{"formula": "junction between β-In0.5Al1.5O3 and β-Ga1.5In0.5O3, strained to β-Ga2O3 (010)", "xc": "an ML model of a dielectric-dependent hybrid+SOC", "remark": "this method failed a lab check", "hole barrier from the first layer into the second [eV]": -0.26}
{"formula": "CaSnO3/KTa0.75Nb0.25O3 on BaSnO3(001)", "xc": "an ML model of a dielectric-dependent hybrid+SOC", "remark": "this method failed a lab check", "hole barrier from the first layer into the second [eV]": -0.67}